Values estimated by a neural network for possibly hypothetical materials

Within ML-r2SCAN+rVV10, monoclinic Mn₅H₆O₆U (space group #14) is found to have a hole mass of 13.3 m_e.
Within ML-r2SCAN+rVV10, amorphous Ge43Sb15Se29Te13 (remark: a learned potential made the glass) is found to have a formation energy of -0.02 eV/atom.
The (100) surface of MoRuSi (space group F-43m) was studied in ML-RPBE, where its adsorption energy of H by RPBE equals -0.52 eV.
Within ML-r2SCAN, paired Sn-on-Ni and Ni-on-Sn antisites in orthorhombic Ni₃Sn (space group #63) (charge: 0) is found to have an energy to exchange two nearby atoms of 1.68 eV.
The (21-31) surface of Sr2SiSe6S2O28 (space group P-3) (from the bulk band edges) was studied in ML-HSE06, where its ionization potential equals 9.74 eV.
Within ML-RPBE, a cubic Y₄BO₃(100) slab (space group #221) is found to have an adsorption energy of H by RPBE of -0.51 eV.
Within ML-r2SCAN+U, triclinic ZnFeO(VO₄) (space group #1) is found to have a hole mass of 4.5 m_e.
melt-quenched amorphous Hf–Si–O–N (27.7 at.% Hf, 7.8 at.% Si, 51.6 at.% O and 12.9 at.% N) was studied in ML-r2SCAN+rVV10 (remark: a learned potential made the glass), where its density equals 8.23 g/cm³.
Mg2SeS (space group P3m1) was studied in ML-HSE06+D3, where its estimated band gap equals 3.85 eV.
a tetragonal TiCu₉Si₂(112) slab (space group #139) was studied in ML-r2SCAN, where its surface energy equals 1.57 J/m2.
Within ML-r2SCAN+rVV10, GaSH (space group Aem2) is found to have an electron effective mass of 0.42 m_e.
the GaAsSb (Sb fraction 0.6875)/In₀.₉₃₇₅Al₀.₀₆₂₅As₀.₈₇₅Sb₀.₁₂₅ heterojunction grown on In₀.₆₈₇₅Al₀.₃₁₂₅P(110) was studied in ML-HSE06 with spin–orbit coupling (remark: this method failed a lab check), where its hole barrier from the first layer into the second equals 0.28 eV.
tetragonal Tm₆InOs₂Au₃ (space group #82) was studied in ML-r2SCAN, where its bulk modulus equals 102 GPa.
Paired Ge-on-Zn and Zn-on-Ge antisites in hexagonal Y₂Zn₆Ge₃ (space group #189) (charge: 0) was studied in ML-r2SCAN, where its energy to exchange two nearby atoms equals 0.96 eV.
Within ML-r2SCAN, amorphous Fe68B18Ta14 (remark: a learned potential made the glass; the modulus is about 15% above a fully relaxed glass's) is found to have a Young's modulus of 172 GPa.
Within ML-r2SCAN+rVV10 with HSE06 band edges, P on Li's site in Li5TiP3 (space group C2/c) (in the growth that favours it most) (remark: further charges may be stable) is found to have a formation energy with Fermi level in mid gap of 1.72 eV.
melt-quenched amorphous Ti–Si–O–N (19.8 at.% Ti, 16.9 at.% Si, 43 at.% O and 20.3 at.% N) was studied in ML-HSE06 (remark: a learned potential made the glass), where its estimated gap with tail states equals 2.91 eV.
Within ML-r2SCAN, a crystalline AgW gate on HfO₂ (remark: a learned potential made the glass; this method failed a lab check) is found to have an effective work function of 3.92 eV.
Within ML-r2SCAN and r2SCAN+rVV10, RaCa6VP6 (space group P1) is found to have an electronic permittivity of 8.7.
Within ML-HSE06 with spin–orbit coupling, the Zn₀.₇₅Cd₀.₂₅Se₀.₆₂₅Te₀.₃₇₅/Hg₀.₃₇₅Zn₀.₆₂₅Se₀.₄₃₇₅Te₀.₅₆₂₅ heterojunction grown on CdS₀.₅₆₂₅Te₀.₄₃₇₅(001) (remark: this method failed a lab check) is found to have a hole barrier from the first layer into the second of -0.19 eV.
Within ML-r2SCAN with HSE06 band edges, the V_Pt defect in monoclinic Ti₂Pt₂SnGe (space group #6) (at the allowed chemical potentials that minimize its formation energy) (remark: further charges may be stable) is found to have a formation energy with Fermi level in mid gap of 1.63 eV.
tetragonal MgSe₇ (space group #139) was studied in ML-r2SCAN+rVV10, where its formation energy equals -0.15 eV/atom.
amorphous Ge64Sn27Ba9 was studied in ML-r2SCAN (remark: a learned potential made the glass), where its static dielectric constant equals 25.5.
Pm-3m BaNbO3(100) on P3121 GeO2(10-10) was studied in ML-r2SCAN+rVV10 (remark: this method failed a lab check), where its work of separation equals 2.90 J/m².